Learned estimates of DFT results for possibly hypothetical materials (not simulated directly)

With ML-HSE06+SOC, we obtain for the In0.4375Ga0.5625As–Hg0.1875Zn0.0625Cd0.3125Mg0.4375S0.75Se0.25 heterointerface on a (001) In0.875Ga0.125As0.8125P0.1875 substrate an estimated band gap Eg of Hg0.1875Zn0.0625Cd0.3125Mg0.4375S0.75Se0.25 of 2.08 eV. Calculations on KTl2InCl6 (R-3) with ML-r2SCAN+rVV10 shifted to the HSE06 gap yield a refractive index nc at 589 nm of 1.86. With ML-DFT (r2SCAN), we obtain for CaRu2B2C (I4/mmm, tetragonal) an imaginary part of the dielectric constant due to interband transitions at 3 eV of 12.9. Calculations on SnSi2Sb4 (P-42m, tetragonal) with ML-DFT (r2SCAN) yield an optical reflectivity R at 633 nm of 44.5 %.